Calculated results with some random noise added

CaF2 in Fm-3m, O(F) diffusing via V(F) with charge 0, fluorite-type | approximate HSE06 | migration barrier (in all three dimensions): 1.08 eV
4H-SiC in P63mc, H_i interstitial beside P in place of one Si atom | approximate HSE06 | fixed-charge binding energy for P_Si(+1) + H_i(-1) → P_Si–H_i(0): 0.4 eV
Al2O3, Sc on the Al site paired with a Al vacancy [-3], corundum | approximate HSE06 | long-range migration barrier (in all three dimensions): 2.52 eV
litharge-type SnO, F on O's site next to interstitial H | approximate HSE06 | transition level above valence band (+2/0): -0.02 eV
alpha-quartz SiO2 in P3221, nearest-neighbour pair of H at an interstitial site and one C atom in place of a host O atom | approximate HSE06 | thermodynamic +1/0 level above the valence band: 1.46 eV
β-Si3N4, C on N's site | approximate HSE06 | E(+1/0) − E_VBM: 1.22 eV
LiTaO3 in R3c, C migration by the interstitial mechanism, rhombohedral, charge +4 | approximate HSE06 (remark: In r2SCAN a form with the displaced host atom further from the guest, or the host further rearranged, lies up to 0.2 eV below the lowest compact form) | activation energy for migration (in all three dimensions): 1.36 eV
diamond cubic Si in Fd-3m, S at a Si site paired with a Sn atom occupying a Si site | approximate HSE06 | binding energy for E_F pinned at the valence band's top: 0.78 eV
monoclinic HfO2 in P21/c, Zr at a site normally held by Hf in the first coordination shell of a single Sc atom replacing Hf | approximate HSE06 | neutral binding energy: -0.01 eV
rutile TiO2, Al on the Ti sublattice and the Ga-on-Ti substitution on neighbouring sites | approximate HSE06 (remark: sensitive to the host's soft mode; the host may rearrange around Al_Ti–Ga_Ti(+1)) | +1/0 thermodynamic level (from VBM): 0.52 eV
zinc-blende GaP, Si_Ga-Te_P complex | approximate HSE06 | neutral-state association energy: 1.35 eV
GeO2 in P3121, +4 state of the C interstitial, α-quartz | approximate HSE06 (remark: r2SCAN's barrier changed by +0.40 eV from the smaller supercell to the larger, so it may not be converged in the cell's size; In r2SCAN a form with the displaced host atom further from the guest, or the host further rearranged, lies up to 0.3 eV below the lowest compact form) | migration barrier (in all three dimensions): 1.51 eV
monoclinic ZrO2, interstitial Ru [+4], unpaired electrons: 2 | approximate r2SCAN | long-range migration barrier (along [1 0 1]): 3.5 eV
h-BN in P63/mmc, nearest-neighbor pair of interstitial H and a N_B substitution | approximate HSE06 | +1/0 thermodynamic level (from VBM): 2.35 eV
Hf0.5Zr0.5O2 in hafnia's polar orthorhombic form, with Hf and Zr in alternate (001) planes, Mg on Hf's site next to Si on Hf's site | approximate HSE06 (remark: the host may rearrange around Mg_Hf–Si_Hf(0)) | CBM-referenced depth of ε(0/-2): 4.25 eV
antiferrodistortive SrTiO3, Mg atom occupying a Ti site paired with Na replacing a Sr atom | approximate HSE06 (remark: sensitive to the host's soft mode; the perfect host can distort, which the reference lacks; the host may rearrange around Mg_Ti–Na_Sr(-1)) | (-1/-3) level measured from the valence band maximum: 0.94 eV